Machine-learning estimates, not calculations

According to estimated r2SCAN+rVV10, Cu3Au(111)/C-terminated WC(0001) (remark: this method has passed no lab check, and failed one on pairs that react) has an ideal work of separation of 3.8 J m⁻². According to estimated r2SCAN+rVV10, an orthorhombic perovskite LaCrO3(001)/orthorhombic CaTiO3(100) stack has an ideal work of separation of 3 J m⁻².